A fitted model's guesses (not simulated directly):

ML-r²SCAN+rVV10 predicts that the (012) surface of Zn5Al4S11 (P1) (from the bulk band edges) has a valence band maximum below the vacuum level of 6.8 eV.
ML-r²SCAN+U on a learned potential's paths predicts that oxygen vacancy diffusion in NbSi7O16 (P212121, #19) (ion charge: -2, path: the easiest) has a migration barrier E_m of 1.2 eV.
ML-DFT-HSE06 predicts that VRuBaO6 (P3, #143) has a predicted energy gap of 2.5 eV.
ML-PBE0 gives ZnLuNaF6 (Imma, #74) (remark: without LO-TO splitting) a highest-frequency Γ mode without LO–TO splitting of 558 cm⁻¹.